Task: estimate the ML-r2SCAN+rVV10 with HSE06 band edges result for P63/mmc La(0001) on Immm CsO(011) (remark: this method failed a lab check).
Answer: n-type barrier height 2.1 eV

Q: What does ML-r2SCAN+rVV10 with HSE06 band edges give for Fm-3m NdTe(100) on a P6_3/mmc BN(0001) substrate (remark: this method failed a lab check; 4f levels left out)?
A: The n-type barrier height is 1.5 eV.

Task: estimate the ML-r2SCAN+rVV10 with HSE06 band edges result for P4/mmm CoPt(101) on a Fm-3m CaS(100) substrate (remark: this method failed a lab check).
Answer: n-type barrier height 1.1 eV

Task: estimate the ML-r2SCAN+rVV10 with HSE06 band edges result for P4_2/mnm TaO2(100) on a R-3m RbDyS2(0001) substrate (remark: this method failed a lab check; 4f levels left out).
Answer: n-type barrier height 2.9 eV

Task: estimate the ML-r2SCAN+rVV10 with HSE06 band edges result for I4/mmm HfH2(101) on a P-3m1 La2O2Se(01-11) substrate (remark: this method failed a lab check).
Answer: n-type barrier height 0.8 eV

Task: estimate the ML-r2SCAN+rVV10 with HSE06 band edges result for Pm-3m LuPd(100) on a P2/c MgWO4(11-1) substrate (remark: this method failed a lab check).
Answer: n-type barrier height 0.3 eV

Q: What does ML-r2SCAN+rVV10 with HSE06 band edges give for P2_1/m MoTe2(001) on a F-43m AlAs(110) substrate (remark: this method failed a lab check)?
A: The n-type barrier height is 1.0 eV.

Task: estimate the ML-r2SCAN+rVV10 with HSE06 band edges result for P2_1/m TaS3(10-1) on a R-3m Bi2Te3(0001) substrate (remark: this method failed a lab check).
Answer: n-type barrier height -0.3 eV

Task: estimate the ML-r2SCAN+rVV10 with HSE06 band edges result for Pm-3m PrHg(110) on an I-42d CuBS2(103) substrate (remark: this method failed a lab check; 4f levels left out).
Answer: n-type barrier height 1.1 eV

Task: estimate the ML-r2SCAN+rVV10 with HSE06 band edges result for Cmcm Nb2B3(010) on a R-3m BaTiF6(11-20) substrate (remark: this method failed a lab check).
Answer: n-type barrier height 0.5 eV

Task: estimate the ML-r2SCAN+rVV10 with HSE06 band edges result for P6_3/mmc Re(0001) on a P-1 Ca2V2O7(001) substrate (remark: this method failed a lab check).
Answer: n-type barrier height 0.7 eV

Task: estimate the ML-r2SCAN+rVV10 with HSE06 band edges result for P4/mmm FePd(001) on a Pnma ScAlO3(110) substrate (remark: this method failed a lab check).
Answer: n-type barrier height 2.4 eV

Q: What does ML-r2SCAN+rVV10 with HSE06 band edges give for Pm-3m PrHg(110) on an I4/mmm Sr2ZnN2(110) substrate (remark: this method failed a lab check; 4f levels left out)?
A: The n-type barrier height is 0.0 eV.

Q: What does ML-r2SCAN+rVV10 with HSE06 band edges give for Pm-3m TmMg(100) on a P4_2/nmc ZrO2(100) substrate (remark: this method failed a lab check; 4f levels left out)?
A: The n-type barrier height is 0.8 eV.

Q: What does ML-r2SCAN+rVV10 with HSE06 band edges give for P2_13 PtAl(110) on a P2_1/c As2Se3(010) substrate (remark: this method failed a lab check)?
A: The n-type barrier height is 1.2 eV.

Q: What does ML-r2SCAN+rVV10 with HSE06 band edges give for Fm-3m Pt(100) on a P-1 Mg2V2O7(001) substrate (remark: this method failed a lab check)?
A: The n-type barrier height is 0.8 eV.

Task: estimate the ML-r2SCAN+rVV10 with HSE06 band edges result for Pnma NiGe(001) on an I-42d CuGaS2(101) substrate (remark: this method failed a lab check).
Answer: n-type barrier height 1.2 eV

Q: What does ML-r2SCAN+rVV10 with HSE06 band edges give for P6_3/mmc Ti(10-10) on a C2/c Y2SiO5(20-1) substrate (remark: this method failed a lab check)?
A: The n-type barrier height is 1.6 eV.

Q: What does ML-r2SCAN+rVV10 with HSE06 band edges give for Cmcm HfGe2(010) on a Fm-3m BaSe(100) substrate (remark: this method failed a lab check)?
A: The n-type barrier height is 0.4 eV.

Task: estimate the ML-r2SCAN+rVV10 with HSE06 band edges result for Fm-3m ZrB12(100) on a P2_1/m ZrSe3(001) substrate (remark: this method failed a lab check).
Answer: n-type barrier height 0.2 eV

Task: estimate the ML-r2SCAN+rVV10 with HSE06 band edges result for Fm-3m Al(111) on I4/mmm Ba2PbO4(001) (remark: this method failed a lab check).
Answer: n-type barrier height -0.2 eV

Task: estimate the ML-r2SCAN+rVV10 with HSE06 band edges result for Pm-3m YbIn(100) on Fm-3m PbS(100) (remark: this method failed a lab check).
Answer: n-type barrier height -0.1 eV

Task: estimate the ML-r2SCAN+rVV10 with HSE06 band edges result for P63/mmc Ti3Al(10-10) on P42/mnm MgF2(110) (remark: this method failed a lab check).
Answer: n-type barrier height 2.2 eV

Task: estimate the ML-r2SCAN+rVV10 with HSE06 band edges result for I4_1/amd Sn(101) on an I4/mmm K2HgO2(110) substrate (remark: this method failed a lab check).
Answer: n-type barrier height 0.5 eV

Q: What does ML-r2SCAN+rVV10 with HSE06 band edges give for Fm-3m Pb(100) on a F-43m CdS(110) substrate (remark: this method failed a lab check)?
A: The n-type barrier height is 0.3 eV.

Q: What does ML-r2SCAN+rVV10 with HSE06 band edges give for P6_3/mmc PtSn(10-11) on a Fm-3m MgO(100) substrate, fit 2 (remark: this method failed a lab check)?
A: The n-type barrier height is 3.8 eV.

Task: estimate the ML-r2SCAN+rVV10 with HSE06 band edges result for Pm-3n Mo3Si(100) on a P-4m2 Si3Ge(110) [diamond structure (100)] substrate (remark: this method failed a lab check).
Answer: n-type barrier height 0.4 eV

Task: estimate the ML-r2SCAN+rVV10 with HSE06 band edges result for Pm-3m ScAl3(100) on Cmc21 Ag2GeS3(100) (remark: this method failed a lab check).
Answer: n-type barrier height 0.4 eV

Task: estimate the ML-r2SCAN+rVV10 with HSE06 band edges result for P6/mmm TaB2(10-12) on I4/mmm Ca4Sb2O(001) (remark: this method failed a lab check).
Answer: n-type barrier height 0.5 eV

Q: What does ML-r2SCAN+rVV10 with HSE06 band edges give for Pm-3m YbPd(110) on a F-43m ZnTe(100) substrate (remark: this method failed a lab check)?
A: The n-type barrier height is 1.0 eV.

Q: What does ML-r2SCAN+rVV10 with HSE06 band edges give for Fm-3m Pt(111) on a Fd-3m MgAl2O4(111) substrate (remark: this method failed a lab check)?
A: The n-type barrier height is 4.0 eV.

Q: What does ML-r2SCAN+rVV10 with HSE06 band edges give for P6_3/mmc Ta3AlC2(0001) on a P6_3mc AlN(0001)A substrate, fit 2 (remark: this method failed a lab check)?
A: The n-type barrier height is 2.6 eV.